Ti₅MoPd₄ [No. 123] was studied in ML-r2SCAN meta-GGA, where its solar energy absorption of an opaque layer equals 39.3 %.

Sc₂PdAu [No. 140] was studied in ML-r2SCAN meta-GGA, where its solar energy absorption of an opaque layer equals 39.4 %.

Within ML-r2SCAN meta-GGA, Co₄PdNi₅ [No. 123] is found to have a solar energy absorption of an opaque layer of 28.0 %.

NiAg₆Au₅ [No. 71] was studied in ML-r2SCAN meta-GGA, where its solar energy absorption of an opaque layer equals 22.2 %.

Sr₂Ni₂Ir₂C [No. 12] was studied in ML-r2SCAN meta-GGA, where its solar energy absorption of an opaque layer equals 47.8 %.

Within ML-r2SCAN meta-GGA, Sc₄In₂O [No. 11] is found to have a solar energy absorption of an opaque layer of 47.8 %.

Within ML-r2SCAN meta-GGA, BaGeIn₅ [No. 123] is found to have a solar energy absorption of an opaque layer of 28.7 %.

Within ML-r2SCAN meta-GGA, MgIn2Ga6 [P2/m] is found to have a solar energy absorption of an opaque layer of 15.3 %.

Within ML-r2SCAN meta-GGA, Sr₂Pt₃PdIn₄ [No. 115] is found to have a solar energy absorption of an opaque layer of 32.7 %.

CaYAu₄ [No. 123] was studied in ML-r2SCAN meta-GGA, where its solar energy absorption of an opaque layer equals 42.0 %.

ScGe₃ [No. 221] was studied in ML-r2SCAN meta-GGA, where its solar energy absorption of an opaque layer equals 21.9 %.

Within ML-r2SCAN meta-GGA, ZrHf₆Mo₂ [No. 164] is found to have a solar energy absorption of an opaque layer of 39.6 %.

Ba4CaLuZn12Ag2 [P4mm] was studied in ML-r2SCAN meta-GGA, where its solar energy absorption of an opaque layer equals 32.6 %.

Ca₂La₃Th₄H₉ [No. 99] was studied in ML-r2SCAN meta-GGA, where its solar energy absorption of an opaque layer equals 41.8 %.

Within ML-r2SCAN meta-GGA, YZrCu₆ [No. 25] is found to have a solar energy absorption of an opaque layer of 39.7 %.

Ta₁₀Cr₂Tc₅Mo₃ [No. 123] was studied in ML-r2SCAN meta-GGA, where its solar energy absorption of an opaque layer equals 40.1 %.

Within ML-r2SCAN meta-GGA, Ca₃PdPt₈ [No. 166] is found to have a solar energy absorption of an opaque layer of 34.9 %.

Within ML-r²SCAN+rVV10, SnTaSe₄ [No. 12] is found to have a solar energy absorption of an opaque layer of 61.3 %.

IrAlZn [No. 31] was studied in ML-r2SCAN meta-GGA, where its solar energy absorption of an opaque layer equals 45.1 %.

Within ML-r2SCAN meta-GGA, BaAgSn3 [I4mm] is found to have a solar energy absorption of an opaque layer of 38.8 %.

VCoCd₂ [No. 123] was studied in ML-r2SCAN meta-GGA, where its solar energy absorption of an opaque layer equals 40.5 %.

Within ML-r2SCAN meta-GGA, NbV₃Cr₄ [No. 123] is found to have a solar energy absorption of an opaque layer of 41.6 %.

Within ML-r2SCAN meta-GGA, HfTa₁₅TiNbIn₂Ni₄ [No. 38] is found to have a solar energy absorption of an opaque layer of 37.3 %.

Mg₂Au₅Ga [No. 139] was studied in ML-r2SCAN meta-GGA, where its solar energy absorption of an opaque layer equals 19.7 %.